# Values estimated by a neural network for known or invented materials (not simulated directly)

Crystal  Method  Remark  Work of separation W_sep [J m⁻²]
PtCoO2(0001) (R-3m) covered by MoO2(100) (P42/mnm)  ML-r²SCAN+rVV10  this method failed a lab check  3.58
AgInTe2(001) (I-42d) covered by CuGaSe2(101) (I-42d), lattice match 3  ML-r²SCAN+rVV10  this method failed a lab check  0.68
Pm-3m PrCd(100) on R-3c AlF3(0001)  ML-r²SCAN+rVV10  this method failed a lab check  1.67
InGaZnO4(11-20) (R3m) covered by Cd(0001) (P63/mmc)  ML-r²SCAN+rVV10  this method failed a lab check  0.97
BeTe(110) (F-43m) covered by As2Te3(100) (C2/m)  ML-r²SCAN+rVV10  this method failed a lab check  0.18
CdZnTe2(100) (P-4m2) [zincblende (110)] covered by Rb2O(110) (Fm-3m)  ML-r²SCAN+rVV10  this method failed a lab check  0.82
LaGaO3(110) (Pnma) covered by NbTe4(111) (P4/mcc)  ML-r²SCAN+rVV10  this method failed a lab check  0.59
MgAl2O4(100) (Fd-3m) covered by TaSi2(10-10) (P6422), lattice match 2  ML-r²SCAN+rVV10  this method failed a lab check  2.43
Th2N2Te(103) (I4/mmm) covered by AlInP2(100) (P-4m2) [zincblende (110)]  ML-r²SCAN+rVV10  this method failed a lab check  1.07
Ti(0001) (P63/mmc) covered by Zr5Ge3(10-10) (P63/mcm), lattice match 4  ML-r²SCAN+rVV10  this method failed a lab check  3.95
Mg(10-10) (P63/mmc) covered by Sn(110) (I41/amd)  ML-r²SCAN+rVV10  this method failed a lab check  1.38
Pm-3m RuAl(110) on R-3 BiI3(01-12)  ML-r²SCAN+rVV10  this method failed a lab check  1.40
Ta3N5(023) (Cmcm) covered by BaSrTi2O6(110) (I4mm) [perovskite (100)]  ML-r²SCAN+rVV10  this method failed a lab check  1.85
HfSiO4(100) (I41/amd) covered by VIr3(111) (Pm-3m)  ML-r²SCAN+rVV10  this method failed a lab check  1.60
Cu3Al(001) (Pmmn) covered by CoSi2(110) (Fm-3m)  ML-r²SCAN+rVV10  this method failed a lab check  3.02
MoS2(0001) (P63/mmc) covered by Pd3Te2(010) (Cmcm)  ML-r²SCAN+rVV10  this method failed a lab check  0.61
TbAsO4(100) (I41/amd) covered by BaNb4O6(001) (P4/mmm)  ML-r²SCAN+rVV10  this method failed a lab check  1.00
R-3 In6WO12(0001) on R-3m Bi2Te3(0001)  ML-r²SCAN+rVV10  this method failed a lab check  0.33
SrTl(110) (Pm-3m) covered by VN(100) (Fm-3m)  ML-r²SCAN+rVV10  this method failed a lab check  1.20
CdTe(110) (F-43m) covered by Ta4N5(100) (I4/m)  ML-r²SCAN+rVV10  this method failed a lab check  1.07
AlAs(110) (F-43m) covered by Co2B(110) (I4/mcm)  ML-r²SCAN+rVV10  this method failed a lab check  2.62
ZnF2(100) (P42/mnm) covered by Ra(110) (Im-3m)  ML-r²SCAN+rVV10  this method failed a lab check  1.75
CuAu3(100) (Pm-3m) covered by PtO2(100) (Pnnm)  ML-r²SCAN+rVV10  this method failed a lab check  2.59
BaNiO3(11-20) (P63/mmc) covered by CuBSe2(101) (I-42d)  ML-r²SCAN+rVV10  this method failed a lab check  1.00
P63/mmc Re(0001) on Pm-3m CoAl(110)  ML-r²SCAN+rVV10  this method failed a lab check  5.08
Fm-3m SnF3(100) on Ia-3 Mg3P2(110)  ML-r²SCAN+rVV10  this method failed a lab check  1.27
Ti2N(110) (P42/mnm) covered by RbAlF4(100) (P4/mbm)  ML-r²SCAN+rVV10  this method failed a lab check  1.42
TaB2(10-11) (P6/mmm) covered by MoTe2(001) (P21/m), lattice match 2  ML-r²SCAN+rVV10  this method failed a lab check  0.73
I4/mmm Ca4Sb2O(001) on F-43m InP(100)  ML-r²SCAN+rVV10  this method failed a lab check  0.97
WC(11-20) (P-6m2) covered by CoSi(100) (P213)  ML-r²SCAN+rVV10  this method failed a lab check  4.30
NbP(001) (I41md) covered by Ag3PO4(100) (P-43n)  ML-r²SCAN+rVV10  this method failed a lab check  3.44
Nb3Pt(100) (Pm-3n) covered by KF(100) (Fm-3m)  ML-r²SCAN+rVV10  this method failed a lab check  0.92